YOSi(112) surface in Pnma, orthorhombic; ML-r²SCAN; surface energy 0.94 J/m2
a-TaHfOxNy (Ta:Hf = 88:12, O:N = 80:20); ML-r2SCAN+rVV10 (remark: a learned potential made the glass); density 8.41 g/cm³
junction between β-Al1.25Ga0.75O3 and β-Al0.5In0.5GaO3, strained to β-Al0.75In0.25GaO3 (010); an ML model of a dielectric-dependent hybrid+SOC (remark: this method failed a lab check); hole barrier from the first layer into the second -0.29 eV
CaTi3Al2P6(115) surface in Amm2, orthorhombic; ML-r²SCAN; surface energy 0.98 J/m2
TiN(001) on rock salt-structured ZrC(001); ML-r2SCAN+rVV10 (remark: this method failed a lab check); work of separation 1.36 J/m²
Pm-3m LaMg(100) on I222 Ag2BaSnS4(001); ML-r2SCAN+rVV10 (remark: this method failed a lab check); work of separation 2.69 J/m²
Na2ClF in P4/nmm, tetragonal; ML-r²SCAN; formation energy -2.55 eV/atom
amorphous Ge22Sb2Se33Te43; ML-HSE06 (remark: a learned potential made the glass); estimated gap without tail states 1.62 eV
junction between In0.125Ga0.875As and ZnSe0.875Te0.125, strained to GaAs (110); ML-HSE06+SOC (remark: this method failed a lab check); hole barrier from the first layer into the second 0.75 eV
Sr3Mg2CuP5 in P-1, triclinic, Cu_{i} center; ML-r2SCAN with HSE06 band edges (remark: further charges may be stable); transition level above valence band (+1/0) 0.93 eV
KSi2N3(010) surface in Cmc21, orthorhombic; ML-r²SCAN; ionization potential 3.35 eV
junction between CaZr0.5Ge0.5O3 and BiAlO3, strained to LaScO3 (001); an ML model of a dielectric-dependent hybrid+SOC (remark: this method failed a lab check); electron barrier from the first layer into the second -2.38 eV
Hf4PdCd(101) surface in P-1, triclinic; ML-r²SCAN; work function 3.89 eV
Ba4Cu2MgGaO5TeSeF in P4/nmm, tetragonal; ML-HSE06+D3; estimated band gap 1.64 eV
Na5As4 in C2/m, monoclinic; ML-PBEsol; formation energy -0.40 eV/atom
Ta3Ge in Pnma, orthorhombic; ML-r²SCAN; formation energy -0.28 eV/atom
K3Bi2PuS6(10-2) surface in C2, monoclinic; ML-r2SCAN+rVV10; ionization potential 3.74 eV
Ir(111)/single-layer PbI2 contact; ML-r2SCAN+rVV10; unrelaxed work of separation 0.45 J/m²
RbO2F·H2O in Pc, monoclinic; ML-r2SCAN+rVV10; shear modulus 7.5 GPa
Sc(0001) on A-type sesquioxide-structured La2O3(0001); ML-r2SCAN+rVV10 with HSE06 band edges; electron barrier 0.76 eV
TlTaO4 in P63/m, hexagonal, Vac_{Tl}^{0} center, Tl-rich; ML-r2SCAN+rVV10; formation energy 5.86 eV
Nd4PrYTa2N8 in Pm, (10-1) surface; an ML model of the study of adsorption in HSE06 (starting from r2SCAN's structures); adsorption energy of OH by HSE06 -1.87 eV
Mg5Ni5Pt7O24 in Pm, monoclinic; ML-r2SCAN+U; electron effective mass 2.11 m_e
SrLuSe2F in Imma, orthorhombic; ML-r²SCAN; electron effective mass 0.41 m_e